monoclinic ScInO3 (space group Cc, No. 9)
functional: ML-r²SCAN
ε_s: 15.2

monoclinic ZnMnTi(PO4)3 (space group Cc, No. 9)
functional: ML-PBEsol+U
ε_s: 12.1

triclinic BaBeGe2O5 (space group P-1, No. 2)
functional: ML-r²SCAN
ε_s: 9.1

Na6FeF8 (space group Immm)
functional: ML-r2SCAN+U, with HSE06's ε∞
ε_s: 5.73

orthorhombic Cs4KH3F2 (space group Immm, No. 71)
functional: ML-r²SCAN
ε_s: 8.2

rhombohedral Li2SrSn2Se4 (space group R-3m, No. 166)
functional: ML-r2SCAN+rVV10
ε_s: 52.1

monoclinic CsK2YNb2O8 (space group Cm, No. 8)
functional: ML-r²SCAN
ε_s: 12.1

rhombohedral ordered In7BTe1.5Se10.5 (space group R-3, No. 148)
functional: ML-r2SCAN+rVV10, with PBEsol+U's ε∞
ε_s: 19.2

rhombohedral La3InO6 (space group R-3, No. 148)
functional: ML-r2SCANh
ε_s: 14.8

Nb2As4O15 (space group P21)
functional: ML-r²SCAN
ε_s: 10.0

La6Al2SiS14 (space group P3)
functional: ML-r2SCANh
ε_s: 15.6

rhombohedral AgCrSe2 (space group R-3m, No. 166)
functional: ML-r2SCAN and r2SCAN+rVV10
ε_s: 16.6

TlMoReO7 (space group Cmc21)
functional: ML-r2SCAN+U and HSE06
ε_s: 15.2

monoclinic K3FeS3 (space group P21/c, No. 14)
functional: ML-r2SCAN and r2SCAN+rVV10
ε_s: 8.0

monoclinic TlNbO3 (space group P21/c, No. 14)
functional: ML-r2SCANh
ε_s: 43.7

hexagonal BiTeCl (space group P63mc, No. 186)
functional: ML-r2SCAN and r2SCAN+rVV10
ε_s: 23.4